Ni7FeCu8 [P-1], (001) surface by ML-DFT (r2SCAN) -> electron work function 4.76 eV
lanthanum yttrium oxide (LaYO$_{3}$) [P3m1] by ML-DFT (r2SCAN) -> shear elastic modulus 47.7 GPa
Al$_{2}$BaGeSe$_{6}$ [P3], neutral V$_\text{Se}$ center, Se-rich by ML-DFT (r2SCAN) -> ΔE$_{f}$ 1.41 eV
O$_{6}$TiVW [P-31c] by ML-r2SCAN+U -> effective mass (holes) 4.5 m0
SrMn(SeO4)2 [R-3] by ML-hybrid DFT (HSE06) -> predicted bandgap energy 3.98 eV
Bi3SbTe6 [R-3m], N on Te's site by ML-r2SCAN+rVV10 with HSE06 band edges (remark: further charges may be stable) -> (0/-1) defect level above the top of the valence band 0.00 eV
Fm-3m BaF2(111) on Fm-3m ScN(100) by ML-r2SCAN+rVV10 with HSE06 band edges -> valence-band edge of BaF$_{2}$ above that of ScN -5.77 eV
MoS$_{2}$(0001) [P6$_{3}$/mmc]/LaCuOS(101) [P4/nmm] junction by ML-r2SCAN+rVV10 with HSE06 band edges -> valence-band edge of MoS$_{2}$ above that of LaCuOS -0.47 eV
TaSe$_{3}$(10-1) [P2$_{1}$/m] on a Bi$_{2}$Se$_{3}$(0001) [R-3m] substrate by ML-r2SCAN+rVV10 with HSE06 band edges (remark: this method failed a lab check) -> barrier height Φ$_{Bn}$ -0.48 eV
Ga$_{3}$Zn$_{3}$Zr$_{2}$ [Pmmm], single Zr ↔ Ga site swap, charge: 0 by ML-DFT (r2SCAN) -> close anti-site pair energy 2.24 eV
copper (Cu), dilute solid solution of tungsten by ML-DFT (r2SCAN) -> heat of solution ΔH$_{sol}$ from the pure element 2.58 eV
amorphous HfO$_{2}$-SrO-ZrO$_{2}$ (molar ratio 65:24:11) by ML-r2SCAN with HSE06's shift (remark: a learned potential made the glass; this method failed a lab check) -> predicted Tauc gap 5.47 eV
La$_{2}$Mg$_{5}$Na$_{12}$Sb$_{10}$Zn [R-3m] by ML-DFT (r2SCAN) -> ion-clamped dielectric constant 8.9
amorphous Ta$_{2}$O$_{5}$-In$_{2}$O$_{3}$-Nb$_{2}$O$_{5}$ (molar ratio 52:25:23) by ML-r2SCAN with HSE06's shift (remark: a learned potential made the glass; this method failed a lab check) -> predicted Tauc gap 4.36 eV
Au$_{8}$Ca$_{2}$Pt$_{3}$Zr$_{2}$ [P2$_{1}$2$_{1}$2$_{1}$], interstitial Au (Au$_\text{i}$) diffusion, path: the easiest by ML-r2SCAN on a learned potential's paths -> migration barrier 0.29 eV
Ca$_{10}$Fe$_{6}$N$_{30}$Si$_{13}$ [P1] by ML-DFT (r2SCAN) -> bulk elastic modulus 149 GPa